MgF₁.₉₄Cl₀.₀₆ is associated with an ML-estimated elastic constant C11 of 130 GPa.
The ML-estimated elastic constant C11 of Si1.46Au0.54 is of order 180 GPa.
The ML-estimated C_11 characteristic of Al₀.₈Co₆.₁₇Rh₀.₁₅W₀.₈₈ is 280 GPa.
RT ML-estimated elastic constant C11 of CrNbTi: 239 gigapascals
Recall that the ML-estimated elastic constant C11 of ILi₂Mg is 39.3 gigapascals.